Surrogate-model predictions

Formula, System, Method, Pairing energy (positive if bound) for (Mg_Si–Li_i)^0 from Mg_Si^- + Li_i^+ [eV]
4H-SiC, Mg_Si–Li_i center, estimated HSE06, 1.16